Properties predicted by machine learning for possibly hypothetical materials (not first-principles results)

Task: estimate the ML-r²SCAN result for the (110) FrAgBiCl5 surface (C2/c, #15).
Answer: ionization energy 6.32 eV

Q: What does ML-r²SCAN give for the (10-11) surface of Ca24Hf5TiO36 (P-3)?
A: The ionization energy is 4.31 eV.

Task: estimate the ML-r²SCAN+rVV10 result for the (131) HgCd2Se2S surface (Cmc2_1, #36).
Answer: ionization energy 5.94 eV

Q: What does ML-r²SCAN give for the (101) Zn2Sc2O5 surface (C2/c, #15)?
A: The ionization energy is 5.87 eV.

Task: estimate the ML-r²SCAN result for the (10-10) CaPb3O4 surface (P-62c, #190).
Answer: ionization energy 5.07 eV

Q: What does ML-GGA-PBEsol give for the (0001) surface of KCaScV2O8 (P6222)?
A: The ionization energy is 6.01 eV.

Task: estimate the ML-r²SCAN+U result for the (001) Sr4FeSbO8 surface (Cmmm, #65).
Answer: ionization energy 4.21 eV

Task: estimate the ML-r²SCAN+rVV10 result for the (-241) MgZnGe4Se10 surface (P-1, #2).
Answer: ionization energy 5.86 eV

Q: What does ML-r²SCAN+U+rVV10 give for the (001) Mg2ScMoO6 surface (P1, #1)?
A: The ionization energy is 4.50 eV.

Task: estimate the ML-r²SCAN result for the (11-23) surface of InGa31O48 (R3).
Answer: ionization energy 6.90 eV

Q: What does ML-r²SCAN give for the (101) LiSr2ReN4 surface (P2_1/m, #11)?
A: The ionization energy is 3.38 eV.

Task: estimate the ML-r²SCAN result for the (001) Cd2Te3S surface (P2_1, #4).
Answer: ionization energy 5.02 eV

Q: What does ML-r²SCAN+rVV10 give for the (01-12) P2Te2O surface (R-3m, #166)?
A: The ionization energy is 4.90 eV.

Q: What does ML-r²SCAN give for the (102) ZnZr2GeN4 surface (I-42m, #121)?
A: The ionization energy is 3.91 eV.

Task: estimate the ML-r²SCAN result for the (01-1) InTaS3 surface (P-1, #2).
Answer: ionization energy 5.31 eV

Task: estimate the ML-r²SCAN result for the (10-10) surface of LaGeBO5 (P31).
Answer: ionization energy 7.08 eV